Compound & Functional & Remark & Energy of formation ΔE$_f$ [eV atom⁻¹] \\
\hline
amorphous silicon-boron-carbon-hydrogen (23 at.% Si, 13 at.% B, 37 at.% C and 27 at.% H, mass density 1.778 g cm⁻³) & ML-r²SCAN+rVV10 & a learned potential made the glass & 0.14 \\
amorphous La63Sr37 oxynitride with 6% N & ML-r²SCAN+rVV10 & a learned potential made the glass & -3.22 \\
amorphous Si66Mg28Ba6 oxynitride with 66% N & ML-r²SCAN+rVV10 & a learned potential made the glass & -1.74 \\
amorphous Si66B34 oxynitride with 42% N & ML-r²SCAN+rVV10 & a learned potential made the glass & -1.96 \\
a-Hf$_{0.5}$Ga$_{0.32}$Y$_{0.18}$O$_{1.75}$ & ML-r²SCAN+rVV10 & a learned potential made the glass & -3.26 \\
a-Si$_{0.46}$Mg$_{0.46}$B$_{0.08}$O$_{1.5}$ & ML-r²SCAN+rVV10 & a learned potential made the glass & -2.95 \\
a-Ge$_{0.27}$As$_{0.36}$Se$_{0.09}$S$_{0.28}$ & ML-r²SCAN+rVV10 & a learned potential made the glass & -0.07 \\
a-Ge$_{0.08}$Sb$_{0.37}$Te$_{0.05}$Se$_{0.5}$ & ML-r²SCAN+rVV10 & a learned potential made the glass & -0.14 \\
a-Zn$_{0.4}$Mg$_{0.29}$Ga$_{0.18}$Si$_{0.13}$O$_{1.22}$ & ML-r²SCAN+rVV10 & a learned potential made the glass & -2.26 \\
amorphous Ti57Cu43 oxynitride with 24% N & ML-r²SCAN+rVV10 & a learned potential made the glass & -2.21 \\
amorphous silicon aluminum yttrium oxynitride (Al/(Si+Al+Y) = 0.37, Y/(Si+Al+Y) = 0.13, N/(N+O) = 0.55) & ML-r²SCAN+rVV10 & a learned potential made the glass & -2.09 \\
amorphous boron-carbon-nitrogen-hydrogen (25 at.% B, 5 at.% C, 63 at.% N and 7 at.% H, mass density 2.951 g cm⁻³) & ML-r²SCAN+rVV10 & a learned potential made the glass & -0.49 \\
a-Fe$_{0.5}$Si$_{0.26}$P$_{0.24}$ & ML-r2SCAN & a learned potential made the glass & -0.10 \\
a-Zr$_{0.35}$Ir$_{0.18}$Ta$_{0.04}$P$_{0.43}$ & ML-r2SCAN & a learned potential made the glass & -0.99 \\
a-Mg$_{0.17}$Te$_{0.29}$Se$_{0.54}$ & ML-r²SCAN+rVV10 & a learned potential made the glass & -0.26 \\
Mo$_{0.49}$Y$_{0.36}$Ir$_{0.15}$ metallic glass & ML-r2SCAN & a learned potential made the glass & 0.06 \\
Fe$_{0.65}$Ir$_{0.24}$Al$_{0.05}$P$_{0.06}$ metallic glass & ML-r2SCAN & a learned potential made the glass & -0.05 \\
a-B$_{0.83}$Si$_{0.17}$O$_{1.58}$ & ML-r²SCAN+rVV10 & a learned potential made the glass & -2.62 \\
a-Ga$_{0.12}$Ge$_{0.39}$Te$_{0.11}$S$_{0.38}$ & ML-r²SCAN+rVV10 & a learned potential made the glass & -0.23 \\
a-Al$_{0.68}$Si$_{0.19}$Y$_{0.07}$Hf$_{0.06}$O$_{1.62}$ & ML-r²SCAN+rVV10 & a learned potential made the glass & -3.24 \\
amorphous Ge68Ba17Si10Bi5 oxide & ML-r²SCAN+rVV10 & a learned potential made the glass & -2.09 \\
a-Ga$_{0.14}$Ge$_{0.2}$Sb$_{0.42}$S$_{0.24}$ & ML-r²SCAN+rVV10 & a learned potential made the glass & -0.11 \\
amorphous W33Mg13Te54 & ML-r²SCAN+rVV10 & a learned potential made the glass & -0.10 \\
a-Mo$_{0.14}$Si$_{0.53}$N$_{0.33}$ (mass density 2.763 g cm⁻³) & ML-r²SCAN+rVV10 & a learned potential made the glass & -0.52 \\
a-La$_{0.67}$Ga$_{0.19}$Li$_{0.14}$O$_{1.36}$ & ML-r²SCAN+rVV10 & a learned potential made the glass & -3.24 \\
a-Si$_{0.35}$P$_{0.25}$H$_{0.4}$ (mass density 1.793 g cm⁻³) & ML-r²SCAN+rVV10 & a learned potential made the glass & 0.05 \\
amorphous H50Si23C15N12 at 1.738 g/cm³ & ML-r²SCAN+rVV10 & a learned potential made the glass & -0.28 \\
a-Hf$_{0.34}$La$_{0.32}$Lu$_{0.29}$Zr$_{0.05}$O$_{1.7}$ & ML-r²SCAN+rVV10 & a learned potential made the glass & -3.76 \\
a-B$_{0.38}$Si$_{0.33}$Al$_{0.29}$O$_{1.67}$ & ML-r²SCAN+rVV10 & a learned potential made the glass & -2.84 \\
a-Si$_{0.2}$C$_{0.5}$O$_{0.06}$H$_{0.24}$ (mass density 2.309 g cm⁻³) & ML-r²SCAN+rVV10 & a learned potential made the glass & -0.03 \\
a-Zn$_{0.83}$Ga$_{0.13}$Sn$_{0.04}$O$_{1.1}$ & ML-r²SCAN+rVV10 & a learned potential made the glass & -1.62 \\
a-Al$_{0.68}$Sn$_{0.32}$O$_{1.66}$ & ML-r²SCAN+rVV10 & a learned potential made the glass & -2.65 \\